Approximate values from a learned model for real and hypothetical materials.

With ML-DFT (r2SCAN), we obtain for Mo$_{2}$MnFe$_{5}$B$_{2}$ (No. 127) a resistivity ρ at 300 K of 71 μΩ cm.

Calculations on LaZn$_{2}$ReW$_{3}$ (No. 10) with ML-DFT (r2SCAN) yield a resistivity ρ at 300 K of 56 μΩ cm.

Calculations on Ba$_{2}$Ca$_{3}$LaGa$_{4}$ (No. 147) with ML-DFT (r2SCAN) yield a resistivity ρ at 300 K of 165 μΩ cm.

With ML-DFT (r2SCAN), we obtain for Ba$_{7}$Ga$_{6}$C$_{36}$ (No. 189) a resistivity ρ at 300 K of 14.7 μΩ cm.